Approximate values: calculated results with some random noise added.

If you need the metastable (+2/+1) CTL below the CBM for B on C's site next to F on C's site in 4H-SiC (P63mc), approximate HSE06 gives about 1.67 eV.
Applied to C on O's site next to a vacancy of O in monoclinic HfO2 (P21/c), approximate HSE06 gives the metastable (+2/+1) CTL below the CBM as about 2.44 eV.
Density functional theory with approximate HSE06 puts the metastable (+1/0) CTL below the CBM for the calcium–tungsten complex (Ca_Hf–W_Hf) in baddeleyite-type hafnium dioxide at 5.3 eV.
Our approximate HSE06 estimate of the metastable (-1/-2) CTL below the CBM for the aluminum–hydrogen complex (Al_Si–H_i) in α-quartz silicon dioxide (remark: Al_Si–H_i(-2) is lower with its parts further apart) is 2.09 eV.
Approximate HSE06 predicts the metastable (+1/0) CTL below the CBM for the tellurium–vacancy complex (Te_As–V_As) in zinc-blende aluminum arsenide (remark: Te_As–v_As can rearrange into a lower defect) to be about 2.13 eV.
For reference, the approximate HSE06 metastable (+1/0) CTL below the CBM for the nitrogen–silicon complex (N_O–Si_Hf) in monoclinic hafnium dioxide (P21/c) is 2.9 eV.
Turning to the arsenic–fluorine complex (As_Si–F_i) in zinc-blende SiGe (compositionally ordered alloy) (remark: As_Si–F_i(+2) can rearrange into a lower defect), the approximate HSE06 metastable (+2/+1) CTL below the CBM amounts to about 0.8 eV.
The metastable (-1/-2) CTL below the CBM for the sodium–vacancy complex (Na_Zn–V_Zn) in cubic zinc(II) sulfide (remark: Na_Zn–v_Zn can rearrange into a lower defect), according to approximate HSE06, is 1.97 eV.
